# Surrogate-model predictions for possibly hypothetical materials (not calculations)

According to ML-r2SCANh, CuGaC₄N₄ (P4̄3m, No. 215) (remark: without LO-TO splitting) has a maximum zone-center phonon frequency (no LO-TO splitting) of 2315 cm^-1.
At the ML-r2SCAN+rVV10 level, OsCs₂O₅ (Fmm2, No. 42) shows an effective mass of electrons of 5 m_e.
According to ML-r2SCAN meta-GGA, Ca2BiNbO6 (R3) (at 300 K) has an isotopically pure lattice thermal conductivity of 2.7 W/m·K.
According to ML-HSE06 + spin-orbit coupling, AlAs0.3125P0.5Sb0.1875/In0.75Ga0.25As on AlP(001) (remark: this method failed a lab check) has a valence band offset (AlAs₀.₃₁₂₅P₀.₅Sb₀.₁₈₇₅ relative to In₀.₇₅Ga₀.₂₅As) of -0.6 eV.
At the ML-HSE06 hybrid DFT level, ZnSrO₂ (Pna2₁, No. 33) shows an estimated band gap of 3.6 eV.
At the ML-HSE06 hybrid DFT level, the (101) face of FeRb₂Cl₄ (I4/mmm, No. 139) (from the bulk band edges) shows an ionisation energy of 5.5 eV.
According to ML-HSE06 hybrid DFT, Lu₂GeBr₂ (R3̄m, No. 166) has an estimated band gap of 0.5 eV.
At the ML-HSE06 hybrid DFT level, N on O's site in Ba2SnO4 (I4/mmm) (remark: further charges may be stable) shows a trap level E_t − E_v (0/1+) of 1.1 eV.
According to ML-r2SCAN+U, Co₂NiO₄ (Imma, No. 74) has an effective mass of electrons of 1.2 m_e.
At the ML-r2SCAN meta-GGA level, Pd₃Zr (Pm3̄m, No. 221) shows a compression modulus of 187 GPa.
According to ML-r2SCAN+rVV10, non-crystalline S-Te-Sb-Ge (23 at.% Te, 15 at.% Sb and 9 at.% Ge, balance S) (remark: a learned potential made the glass) has a volumetric mass density of 4.0 g cm⁻³.
According to ML-r2SCAN+rVV10, C2/m AlNbO₄ (001) covered by P3̄m1 Sb₂Te (0001) (remark: this method failed a lab check) has a work of separation (WoS) of 0.3 J/m².
At the ML model of the study of adsorption in HSE06 (starting from r2SCAN+rVV10's structures) level, the (110) face of SnAu₂RaS₄ (Pban, No. 50) shows an E_ads(S) from HSE06 of 0.6 eV.
According to ML-r2SCAN meta-GGA, Ta₂Au₂Mg₂Sr (R3̄m, No. 166) has a shear modulus G of 34 GPa.
According to ML-r2SCAN meta-GGA, the (111) face of Mg₅Y₄Sr (P4/mmm, No. 123) has an electron work function of 3.2 eV.
At the ML-r2SCAN and r2SCAN+rVV10 level, Ca₆As₃N (R3̄, No. 148) shows an ε_s of 12.
According to ML-r2SCAN, from the Fermi surface, BiCo₂Al₂ (Cmmm, No. 65) has an average unscreened plasma frequency of 4.5 eV.
At the ML-r2SCAN meta-GGA level, GaN (0001) covered by Ru₂P shows an interface energy E_int of 1.7 J/m².
According to ML-r2SCAN+U, the (001) face of V₃CuF₈ (C2/m, No. 12) has an electron work function of 4.6 eV.
According to ML-r2SCAN+rVV10, Sb2Te2Se (R-3m) has a valence-band hole effective mass of 0.15 m_e.
At the ML-r2SCAN meta-GGA level, Na and Sb on each other's sites in NaSbS2 (P1) (charge: 0) shows a defect formation energy E_form of a closely spaced antisite pair of 0.4 eV.
According to ML-r2SCAN meta-GGA, Ni2In on β-Ga2O3(100) has an interface energy E_int of 0.9 J/m².
At the ML-r2SCAN+rVV10 with HSE06 band edges level, Pd(001) on TiO2(001) (anatase structure) shows a φ_Bn of 0.6 eV.
According to ML-r2SCAN meta-GGA, W₃TaB₄ (Pmm2, No. 25) has a compression modulus of 347 GPa.